{"compound": "amorphous Ti56Sc44 oxide", "method": "ML-HSE", "remark": "a learned potential made the glass", "predicted band gap including tail states [eV]": 4.13}